crystal, symmetry, system, functional, remark, result
Ba2GeTe2Se2, "P21/m, no. 11", N incorporated on the Ge sublattice, ML-HSE06 hybrid DFT, further charges may be stable, ε(0/+1) − E_v 0.62 eV
amorphous Ge31Se54Te15, -, -, ML-r2SCAN+D3, a learned potential made the glass, ΔE_f -0.12 eV/atom